Predictions of a model fitted to DFT for real and hypothetical materials

* Hf<sub>2</sub>Zr<sub>2</sub>CaHg (space group P4/mmm), (112) facet: ML-r2SCAN meta-GGA work function 3.54 eV
* Pt(111) on TiSi(001): ML-r²SCAN+rVV10 (remark: this method failed a lab check) work of separation 4.61 J/m²
* TaN(110)/1L-ZrNCl contact: ML-r²SCAN+rVV10 with HSE06 band edges (remark: this method failed a lab check) electron barrier -0.21 eV
* CsMnS<sub>2</sub> (space group Cmmm): ML-HSE06 hybrid DFT predicted band gap 1.49 eV
* InHf6O3 (space group P63/mmc): ML-r2SCAN meta-GGA energy of formation -1.69 eV per atom
* Ba<sub>5</sub>Ge<sub>2</sub>N<sub>6</sub> (space group C2/m), temperature: 300 K: ML-r2SCAN meta-GGA isotopically pure lattice thermal conductivity 0.98 W/(m K)
* MgCdSn<sub>2</sub>P<sub>4</sub> (space group Imm2): ML-r2SCAN meta-GGA bulk modulus 65 GPa
* Bi<sub>2</sub>Ca<sub>2</sub>Te<sub>2</sub>Se<sub>3</sub> (space group P-3m1), (10-11) facet: ML-r²SCAN+rVV10 ionization potential 5.12 eV
* Ag(001) on Y-terminated YB<sub>2</sub>(0001): ML-r²SCAN+rVV10 (remark: this method failed a lab check) work of separation 2.55 J/m²
* NaInSe<sub>2</sub> (space group I4/mcm), (110) facet: ML-r2SCAN meta-GGA ionization potential 4.51 eV
* Pt(111)/1L-MoS<sub>2</sub> contact: ML-r²SCAN+rVV10 unrelaxed work of separation 1.22 J/m²
* β-AlGaO<sub>3</sub>/β-Al<sub>0.5</sub>In<sub>0.25</sub>Ga<sub>1.25</sub>O<sub>3</sub> heterojunction grown on β-Al<sub>0.5</sub>Ga<sub>1.5</sub>O<sub>3</sub>(010): an ML model of a dielectric-dependent hybrid + spin-orbit coupling (remark: this method failed a lab check) hole barrier from the first layer into the second -0.13 eV
* Ti7Si3Ge2 (space group P-62m), (30-32) surface: ML-r2SCAN meta-GGA surface energy 2.02 J/m²
* amorphous Y52Zr35Al8Si5 oxide: ML-r²SCAN+rVV10 (remark: a learned potential made the glass) density 5.04 g/cm³
* Ta<sub>3</sub>In<sub>9</sub>Ag<sub>6</sub>Au<sub>16</sub> (space group P4/mmm): ML-r2SCAN meta-GGA energy of formation -0.11 eV per atom
* ZnSe/GaAs0.625P0.375 on GaAs(110): ML-HSE06 + spin-orbit coupling (remark: this method failed a lab check) hole barrier from the first layer into the second -0.83 eV
* RaTe<sub>2</sub>O<sub>5</sub> (space group Pbcn), H interstitial, growth conditions giving the lowest defect formation energy: ML-r²SCAN with HSE06 band edges (remark: further charges may be stable) formation energy with Fermi level in mid gap 0.62 eV
* Pt4Cu3Al (space group I4/mmm): ML-r2SCAN meta-GGA energy of formation -0.47 eV per atom
* Pd on GaN(0001): ML-r2SCAN meta-GGA interface energy 0.17 J/m²
* NaSrBiWO6 (space group Pna21), (100) surface: ML-r2SCAN meta-GGA ionization potential 6.47 eV
* CaSn<sub>3</sub>Te<sub>4</sub> (space group R3m): ML-r²SCAN+rVV10 static permittivity 129
* TaS<sub>2</sub>/1L-MoS<sub>2</sub> contact: ML-r²SCAN+rVV10 with HSE06 band edges (remark: this method failed a lab check) electron barrier 1.71 eV
* P-3m1 Ge2Sb2Te5(0001) on Cmc21 Zn2PN3(100): ML-r²SCAN+rVV10 with HSE06 band edges valence offset (film less substrate) 0.95 eV
* Na<sub>3</sub>CaBiO<sub>5</sub> (space group C2/m): ML-r²SCAN+rVV10 predicted band gap 2.07 eV
* a-(In<sub>2</sub>O<sub>3</sub>)<sub>0.333</sub>(SnO<sub>2</sub>)<sub>0.275</sub>(ZnO)<sub>0.275</sub>(Al<sub>2</sub>O<sub>3</sub>)<sub>0.116</sub>: ML-r2SCAN meta-GGA (remark: a learned potential made the glass) static dielectric constant 14.4
* Ga<sub>2</sub>AlAsTe<sub>3</sub> (space group P222<sub>1</sub>): ML-r2SCAN meta-GGA energy of formation -0.46 eV per atom
* a-Si<sub>9</sub>As<sub>14</sub>Sb<sub>9</sub>Se<sub>26</sub>S<sub>42</sub> (at.%): an ML model of a learned potential density 3.27 g/cm³
* Hf<sub>3</sub>Pt (space group Immm), (112) facet: ML-DFT-LDA work function 4.29 eV
* ZrTi<sub>2</sub>Al<sub>2</sub>Ir<sub>2</sub>Ru (space group F-43m): ML-r²SCAN, quasi-harmonic to first order mean linear thermal expansion at 300 K by r2SCAN 7.1 10⁻⁶/K
* K<sub>2</sub>SF<sub>6</sub> (space group P-3m1): ML-r2SCAN meta-GGA mean electron mass 2.24 electron masses
* Pd(111)/1L-MoS<sub>2</sub> contact: ML-r²SCAN+rVV10 with HSE06 band edges (remark: this method failed a lab check) electron barrier 0.93 eV
* CaWAsO6 (space group C2/c): ML-r²SCAN+U hole mass 7.1 m_e